These calculated values have been blurred a little, so none is exact

Compound  Symmetry  System  Method  Remark  (0/+1) CTL above the VBM [eV]
o-hafnium oxide  Pca21  F_O–V_Hf  approximate HSE  F_O–v_Hf(+1) can rearrange into a lower defect; the host may rearrange around F_O–v_Hf(+1); the host may rearrange around F_O–v_Hf(0); F_O–v_Hf can rearrange into a lower defect  1.26